Q: What does ML-r2SCAN+rVV10 and r2SCAN give for rhombohedral Ba$_3$YInS$_6$ (space group R$\bar{3}$c)?
A: The maximum polar LO phonon wavenumber is 317 1/cm.

Q: What does ML-r2SCAN and r2SCAN+rVV10 give for monoclinic Ca$_2$ZnSbN (space group C2)?
A: The maximum polar LO phonon wavenumber is 634 1/cm.